Surrogate-model predictions

| Crystal | Functional | W<sub>sep</sub> [J/m^2] |
|---|---|---|
| L10 MnPt(110) on top of fluorite-type NiSi<sub>2</sub>(111) | ML-estimated r2SCAN+rVV10 | 3.24 |